Machine-learning estimates, not calculations

Crystal  Symmetry  System  Method  Result
NiSi  -  W on the Ni site paired with a Ni vacancy, orthorhombic  estimated r2SCAN  kinetic barrier to long-range diffusion 2.5 eV
GeO2  P42/mnm  vanadium migration by the interstitial mechanism, rutile, charge 0  ML-DFT-r2SCAN  migration barrier 0.75 eV